Estimated by a model fitted to DFT

HfZrO4 (Pc), complex of tantalum at a hafnium site and a Ti_Hf substitution, an ordered alloy by ML-HSE06 (remark: shallow levels aren't counted) => thermodynamic charge transition level (-2/-4) from the valence band 5.28 eV
β-Si3N4, interstitial vanadium next to carbon substituting for silicon by surrogate HSE06 hybrid DFT (remark: shallow levels aren't counted) => acceptor ionization energy (0/1−) 3.54 eV
polar orthorhombic HfO2, As at a site normally held by Hf in the first coordination shell of Y at a site normally held by Hf by ML-estimated HSE06 (remark: shallow levels aren't counted) => ε(-2/-4) above the valence band maximum 5 eV
wurtzite AlN (P63mc), I on N's site next to interstitial N by ML-estimated HSE06 (remark: shallow levels aren't counted) => energy of the +1/-1 transition above the valence band top 3.96 eV
2H-WS2 (P63/mmc), C_W-Cu_i pair by ML-estimated HSE06 (remark: shallow levels aren't counted) => position of the 0/-1 level above the VBM 0.3 eV
monoclinic ZrO2 (P21/c), complex of Hf replacing a Zr atom and an extra, interstitial Fe atom by estimated HSE06 (remark: shallow levels aren't counted) => ε(+2/+1) − E_V 2.27 eV
β-Ga2O3, Ga vacancy defect next to vanadium in an interstitial position by ML-predicted HSE06 (remark: shallow levels aren't counted) => transition level above valence band (0/-1) 2.7 eV
bulk 2H-MoS2, Ta_Mo substitution paired with a zirconium atom occupying a molybdenum site by estimated HSE06 (remark: shallow levels aren't counted) => transition level for -1/-2 relative to the VBM 0.2 eV